1. BaAu$_{2}$SnZn intermetallic [P$\bar{3}$m1, #164]: ML-r²SCAN+rVV10 interband ε2 (5 eV) 5.5